Values estimated by a neural network for materials that may not exist:

Sr<sub>4</sub>RuO<sub>6</sub> (R-3c) by ML-r2SCAN (remark: without LO-TO splitting) => highest optical phonon frequency at Γ 572 cm-1
Fm-3m ThO<sub>2</sub>(111)/P6<sub>3</sub>/mmc BaAgSb(10-12) interface by ML-r2SCAN+rVV10 (remark: this method failed a lab check) => work of separation 0.63 J/m²
Fm-3m CaF2(111) on P63mc CdSe(0001)A by ML-r2SCAN+rVV10 with HSE06 band edges => VBM of CaF<sub>2</sub> relative to CdSe -4.28 eV
amorphous Zr<sub>0.48</sub>Ni<sub>0.16</sub>C<sub>0.36</sub> (3.109 g/cc) by ML-r2SCAN (remark: a learned potential made the glass) => static dielectric constant ε<sub>0</sub> 16.9
Fr<sub>8</sub>W<sub>3</sub>O<sub>12</sub>(AsO<sub>4</sub>) (P1) by ML-r2SCAN+U => bulk modulus 21.1 GPa
WMoTe2Se2 (P-6m2), Nd on Mo's site, in the growth that favours it most by ML-r2SCAN+rVV10 with HSE06 band edges (remark: further charges may be stable) => defect formation energy E^f for a mid-gap Fermi level 3.61 eV
Rb<sub>2</sub>LiAl<sub>2</sub>AgSe<sub>5</sub> (Cm) by ML-r2SCAN+rVV10 => effective mass of a hole (m*<sub>h</sub>) 1.40 m_0
amorphous Y<sub>2</sub>Te<sub>3</sub>/GaN stack by ML-r2SCAN with hybrid band edges (remark: a learned potential made the glass; this method failed a lab check) => CBO (Y<sub>2</sub>Te<sub>3</sub> relative to GaN) 0.99 eV
La<sub>4</sub>PdO<sub>8</sub> (Cmmm) by ML-HSE06 => electronic dielectric constant 4.72
Ca6Ir3Al (P21/m) by ML-r2SCAN => estimated bandgap 0.00 eV
Th3Tl3Ni4O12 (P-3m1) by ML-r2SCAN+U => effective mass of a hole (m*<sub>h</sub>) 2.43 m_0
P21/c La2Si2O7(100) on P21/m ZrTe3(001) by ML-r2SCAN+rVV10 (remark: this method failed a lab check) => work of separation 0.33 J/m²
amorphous Fe<sub>0.71</sub>Hf<sub>0.1</sub>B<sub>0.19</sub> by ML-r2SCAN (remark: a learned potential made the glass) => formation energy per atom -0.01 eV/atom
MnRhZr2Se2 (Fm-3m) by ML-r2SCAN+rVV10 => modulus of elasticity in shear 53 GPa
CdBaAs<sub>4</sub> (F222) by ML-r2SCANh (remark: without LO-TO splitting) => highest optical phonon frequency at Γ 255 cm-1
Ir<sub>2</sub>P/AlGaSb<sub>2</sub>(001) stack by ML-r2SCAN => interfacial energy γ 0.41 J/m²
amorphous Hf91Zr5Ta4 oxide by ML-r2SCAN+rVV10 (remark: a learned potential made the glass) => gravimetric density 9.28 g/cm^3
LiReNb<sub>2</sub>N<sub>4</sub> (Pnn2) by ML-r2SCAN => bulk modulus 281 GPa
Li(110)/KCl(001) (rock salt structure) by ML-r2SCAN+rVV10 with HSE06 band edges => Schottky barrier Φ<sub>n</sub> 1.14 eV
amorphous Ge<sub>0.11</sub>As<sub>0.18</sub>Te<sub>0.16</sub>Se<sub>0.55</sub> by ML-r2SCAN+rVV10 (remark: a learned potential made the glass) => formation energy per atom -0.05 eV/atom
SiO<sub>2</sub>/HfO<sub>2</sub> (amorphous, oxide dipole layer with Nb/Ga = 50/50) by ML-r2SCAN (remark: a learned potential made the glass; this method failed a lab check; the HfO2 is largely crystalline) => ΔVt -0.001 V
Pr3Zn11 (Immm), (103) surface by ML-r2SCAN+rVV10 => workfunction 3.70 eV
PtGeS<sub>3</sub> (C2/m) by ML-HSE06 => estimated bandgap 2.15 eV
amorphous Bi<sub>0.5</sub>Ag<sub>0.22</sub>Sb<sub>0.23</sub>Se<sub>0.05</sub> by ML-r2SCAN+rVV10 (remark: a learned potential made the glass) => gravimetric density 8.01 g/cm^3
Lu<sub>3</sub>Si<sub>5</sub>/InGaP<sub>2</sub>(110) stack by ML-r2SCAN with HSE06 band edges (remark: this method failed a lab check) => Schottky barrier Φ<sub>n</sub> 0.72 eV
amorphous Ga<sub>0.15</sub>Si<sub>0.1</sub>Te<sub>0.62</sub>Se<sub>0.13</sub> by an ML model of a learned potential => specific mass 4.91 g/cm^3
Sr3SnOSe4 (Cmcm) by ML-r2SCAN+rVV10 => heat of formation -1.92 eV/atom
LaNiPdAs<sub>2</sub> (I-4m2) by ML-HSE06 => estimated bandgap 0.00 eV
Cr<sub>3</sub>Ga/GaAs(110) stack by ML-r2SCAN with HSE06 band edges (remark: this method failed a lab check) => Schottky barrier Φ<sub>n</sub> 0.52 eV
La<sub>3</sub>Ge<sub>2</sub>Pd<sub>2</sub>Rh<sub>2</sub> (R-3m) by ML-r2SCAN => modulus of elasticity in shear 28.9 GPa
Hf<sub>2</sub>CrCu (Fm-3m) by ML-r2SCAN, quasi-harmonic to first order => α<sub>V</sub>/3 at 300 K (r2SCAN) 9.6 ppm/K
BaTiO<sub>3</sub>/Ba<sub>0.5</sub>Ca<sub>0.5</sub>Hf<sub>0.25</sub>Ti<sub>0.75</sub>O<sub>3</sub> heterojunction, coherently strained to (001)-oriented Sr<sub>0.5</sub>Pb<sub>0.5</sub>Zr<sub>0.75</sub>Ge<sub>0.25</sub>O<sub>3</sub> by an ML model of a dielectric-dependent hybrid + spin-orbit coupling (remark: this method failed a lab check) => VBM of BaTiO<sub>3</sub> relative to Ba<sub>0.5</sub>Ca<sub>0.5</sub>Hf<sub>0.25</sub>Ti<sub>0.75</sub>O<sub>3</sub> 0.32 eV